Approximate values: calculated results with some random noise added.

For the interfacial work of separation of silicon carbide (10$\bar{1}$0) (4H type) with a copper(111) overlayer (remark: this method failed its lab check), approximate r2SCAN+rVV10 yields 2.93 J/m2.
Turning to WSi$_{2}$N$_{4}$/bismuth selenide bilayer, the approximate r2SCAN+rVV10 with HSE06 band edges conduction band offset ΔE$_{c}$ (positive if lower in Bi$_{2}$Se$_{3}$) amounts to 2.22 eV.
Within approximate HSE06 hybrid DFT, the segregation energy relative to bulk germanium for S_Ge or S_Si at the Ge/Si(001) interface (areal density 1.69 × 10¹⁴ cm⁻²) comes to -0.05 eV.
This section concerns V$_\text{O}$ in InGaZnO$_{4}$ (IGZO) (P2/m, No. 10, chemically ordered alloy), whose metastable (+/0) CTL below the CBM in approximate HSE06 hybrid DFT is 0.97 eV.
